# Values estimated by a neural network for possibly hypothetical materials

We ran ML-HSE06 + SOC on the InAs1−xPx (x = 0.1875)/InAs1−xSbx (x = 0.1875) heterojunction on GaSb(110) (remark: this method failed a lab check) and found that its conduction band lineup (second layer measured from the first layer) is 0.0 eV.
We ran ML-HSE06 + SOC on the AlxGa1−xSb (x = 0.75)/InxAl1−xAs (x = 0.5625) heterojunction on GaSb(110) (remark: this method failed a lab check) and found that its conduction band lineup (second layer measured from the first layer) is -1.0 eV.